Estimated by a model fitted to DFT

According to ML-estimated r2SCAN+rVV10, LiZn(100) [Fd-3m] with a Zr3O(11-23) [R-3c] overlayer has an ideal work of separation (W_sep) of 2.43 J/m2.
According to ML-estimated r2SCAN+rVV10, Im-3m W(110) on R-3m NaYS2(10-14) (remark: this method failed a lab check: work of separation) has an ideal work of separation (W_sep) of 1.3 J/m2.
At the ML-estimated r2SCAN+rVV10 level, Pnnm CuSe2(010) on F-43m GaSb(100) (remark: this method failed a lab check: work of separation) shows an ideal work of separation (W_sep) of 0.63 J/m2.
According to ML-estimated r2SCAN+rVV10, I4/mcm Ta2Ni(110) on I4/mmm Th2N2Te(102) (remark: this method failed a lab check: work of separation) has an ideal work of separation (W_sep) of 2.51 J/m2.
At the ML-estimated r2SCAN+rVV10 level, RbO(013) [Immm] with a Ta4AlC3(0001) [P6_3/mmc] overlayer (remark: this method failed a lab check: work of separation) shows an ideal work of separation (W_sep) of 0.32 J/m2.
According to ML-estimated r2SCAN+rVV10, an In(101) coating on MoB(112) (remark: this method has passed no lab check, and failed one on pairs that react) has a separation work of 2.05 J/m2.
At the ML-estimated r2SCAN+rVV10 level, InF3(0001) [R-3c] with a MgAl2Se4(0001) [R-3m] overlayer shows an ideal work of separation (W_sep) of 0.17 J/m2.
At the ML-estimated r2SCAN+rVV10 level, P4/mmm MnPt(110) on Fm-3m Co(110) shows an ideal work of separation (W_sep) of 3.99 J/m2.
At the ML-estimated r2SCAN+rVV10 level, MgCl2(0001) [P-3m1] with a CuGaSe2(101) [I-42d] overlayer shows an ideal work of separation (W_sep) of 0.15 J/m2.
At the ML-estimated r2SCAN+rVV10 level, Ag2BaSnS4(100) [I222] with a LiI(111) [Fm-3m] overlayer shows an ideal work of separation (W_sep) of 0.53 J/m2.
According to ML-estimated r2SCAN+rVV10, Nb(110) [Im-3m] with a Sb2Te(0001) [P-3m1] overlayer has an ideal work of separation (W_sep) of 2.3 J/m2.
At the ML-estimated r2SCAN+rVV10 level, a Pd(111) coating on NaF(110) (remark: this method failed a lab check: a work of adhesion's change between two substrates) shows a separation work of 0.63 J/m2.